A machine-learned model estimated all of the following values to approximate the stated functional; they are not calculations or measurements. Some random noise has been added.

The ML-estimated HSE06 value of the cluster binding energy (isolated neutral vacancy and dopants minus the neutral cluster) for the B3SeV complex in Ge (Fd-3m) is about 2.6 eV.
Within the ML-estimated HSE06 approximation, the defect-defect binding energy for Be substituting for Ge in the first coordination shell of vanadium substituting for Ge in Ge (remark: all defects neutral) takes the value about 0.58 eV.
The ML-estimated HSE06 prediction for the defect-defect binding energy of one Cr atom in place of a host Ge atom directly beside Sn substituting for Ge in SiGe, ordered as zinc blende (the real alloy is random) (remark: all defects neutral) is 0.6 eV.
Question: For the nearest-neighbour configuration of a single O interstitial and an empty Ge lattice site in SiGe (F-43m), what is the binding energy (cost of moving the two defects far apart, all species neutral) in ML-estimated HSE06? Answer: 2.12 eV.
With exchange and correlation described by ML-estimated HSE06, the neutral-interstitial binding energy for the O_i defect trapped by a cluster of four Zn substituted next to a vacancy in silicon is 0.9 eV.
Note that the ML-estimated HSE06 pair binding energy (energy of the isolated neutral defects minus that of the neutral pair) for the Fe-on-Ge substitution directly beside the W-on-Ge substitution in SiGe is 0.4 eV.
Checked the ML-estimated HSE06 association energy (energy released on pairing, with all species neutral) for La substituting for Si directly beside a single La atom replacing Si in Si (Fd-3m) and got 2.2 eV.
At the ML-estimated HSE06 level, the binding energy (separated minus paired, all defects neutral) for substitutional P in the first coordination shell of an interstitial N atom in Ge is 1.7 eV.
Density functional theory with ML-estimated HSE06 puts the neutral-state binding energy for the Pd_Si substitutional defect next to the vanadium interstitial in SiGe, ordered as zinc blende (the real alloy is random) at 2.2 eV.
The ML-estimated HSE06 value of the pairwise binding energy for the Br-on-Ge substitution adjacent to the P_Si substitutional defect in SiGe, ordered as zinc blende (the real alloy is random) (remark: all defects neutral) is 1.5 eV.
